Machine-learning estimates for possibly hypothetical materials (not first-principles results).

Formula, Space group, Functional, Heat of formation [eV per atom]
LiMn2Ni2Se5, P21/m, ML-r²SCAN, -0.7
rhombohedral Ba8Al21Ga3Pt16, R3m, ML-r²SCAN, -0.9
Tm3HfMg2In9, P4/nmm, ML-r²SCAN, -0.4
monoclinic Ca10LaNb6Ga6C4, P2/m, ML-r²SCAN, -0.4
Ti3PdLu4, P4/mmm, ML-r²SCAN, -0.2
tetragonal LaZn4, I4/mmm, ML-r2SCAN+rVV10, -0.4
cubic Na6BaI8, Fm-3m, ML-optB86b-vdW, -1.4
orthorhombic BaPd2Si, Pnma, ML-r²SCAN, -0.7
tetragonal Ba2La3Hf3Te7, P4/mmm, ML-r2SCAN+rVV10, -1.4
Li5Ag4Bi3O6, P21, ML-r²SCAN, -1.2
trigonal ScIrH6, P3221, ML-r²SCAN, -0.4
Rb4MgCuCl8, P21, ML-r²SCAN, -1.9
rhombohedral Tl2PbMnBr6, R-3, ML-r2SCAN+U+rVV10, -1.0
rhombohedral Ba3TeO6 (barium orthotellurate), R-3, ML-r2SCANh, -2.5
Sc6MnBi2, P-62m, ML-r²SCAN, -0.5
tetragonal Ti5NiPt4, P4/mmm, ML-r²SCAN, -0.8